Estimated by a model fitted to DFT

According to ML-predicted r²SCAN+rVV10, ruthenium(0001) on top of vanadium disilicide (11−21) (C40 structure) (remark: this method has passed no lab check, and failed one on pairs that react) has a work of interfacial separation per unit area of 4.84 J m-2.